AlGeCN in P3m1, (11-20) surface, from the bulk band edges
functional: ML-r2SCAN meta-GGA
ionization potential: 5.68 eV

TiGeO4 in I41md, (001) surface, from the bulk band edges
functional: ML-HSE06 hybrid DFT
ionization potential: 8.18 eV

orthorhombic RbSbF₄ (010) in Pbam, from the bulk band edges
functional: ML-r2SCAN meta-GGA
ionization potential: 6.83 eV

Y2AgCuO4 in I4/mmm, (112) surface, from the bulk band edges
functional: ML-HSE06 hybrid DFT
ionization potential: 4.97 eV

AgTe2 in Pa-3, (111) surface, from the bulk band edges
functional: ML-HSE06 hybrid DFT
ionization potential: 5.32 eV

tetragonal GaRuSbO₆ (100) in P4₂nm, from the bulk band edges
functional: ML-r2SCAN meta-GGA
ionization potential: 6.95 eV

monoclinic Si₂MoO₆ (110) in C2/c, from the bulk band edges
functional: ML-r²SCAN+U
ionization potential: 5.73 eV

Fe2O2Te in C2/c, (100) surface, from the bulk band edges
functional: ML-HSE06 hybrid DFT
ionization potential: 5.38 eV

monoclinic Bi₆Ge₄O₁₇ (221̄) in P2/c, from the bulk band edges
functional: ML-r2SCAN meta-GGA
ionization potential: 6.46 eV

tetragonal HGaS₂ (102) in I4̄2d, from the bulk band edges
functional: ML-r2SCAN meta-GGA
ionization potential: 6.76 eV

foordite (tin niobate), (132̄)-oriented surface, from the bulk band edges
functional: ML-HSE06 hybrid DFT
ionization potential: 6.70 eV

BaSb2F6 in P-1, (011) surface, from the bulk band edges
functional: ML-r²SCAN+rVV10
ionization potential: 5.92 eV